Machine-learning estimates, not calculations

1. alpha-BeO, calcium–boron defect pair (Ca(Be)–B(Be)): ML-estimated HSE06 pairing energy for B(Be)⁻⁴ + Ca(Be)⁰ -> (B(Be)–Ca(Be))⁻⁴ (energy released on pairing) 0.97 eV
2. rhombohedral LaAlO₃, yttrium–tantalum defect pair (Y(Al)–Ta(La)): ML-predicted HSE06 pairing energy for Ta(La)⁰ + Y(Al)⁰ -> (Ta(La)–Y(Al))⁰ (energy released on pairing) 0.39 eV